Output of a DFT surrogate for known or invented materials.

- CuZn(110) on top of molybdenum disilicide-type WSi<sub>2</sub>(110): ML-r2SCAN+rVV10 (remark: this method failed a lab check) work of separation (WoS) 3.06 J/m^2
- tetragonal WTi<sub>2</sub>N<sub>2</sub> (space group I4/mmm, no. 139): ML-r²SCAN predicted energy gap 0.00 eV
- cubic VAg<sub>3</sub>Se<sub>4</sub> (space group P-43m, no. 215), for T = 300 K: ML-r2SCAN+rVV10 lattice thermal conductivity κ<sub>pure</sub> of isotopically pure material 1.26 W/(m K)
- tetragonal Be<sub>2</sub>SiHg<sub>6</sub>S<sub>9</sub> (space group I-42m, no. 121), S on the Hg site (S<sub>Hg</sub>): ML-HSE (remark: further charges may be stable) (1+/0) thermodynamic transition level above the valence band edge 0.39 eV
- cubic B<sub>10</sub>F<sub>12</sub> (space group Im-3, no. 204): ML-r2SCAN+rVV10 electron effective mass m* 1.42 m_e
- a-SiO<sub>2</sub>/a-HfO<sub>2</sub> heterostructure with a ternary oxide interlayer of 50 cation% Nd and 50 cation% Lu: ML-r²SCAN (remark: a learned potential made the glass; this method failed a lab check; the HfO2 is largely crystalline) threshold voltage shift -0.416 V
- glassy Ge-Se-S-Ga-Si (24 at.% Se, 18 at.% S, 14 at.% Ga and 8 at.% Si, balance Ge): ML-r2SCAN+D3 (remark: a learned potential made the glass) ΔE<sub>form</sub> -0.22 eV/atom
- monoclinic Y<sub>6</sub>Te<sub>3</sub>S<sub>2</sub> (space group C2/m, no. 12): ML-r²SCAN ħω_p 2.28 eV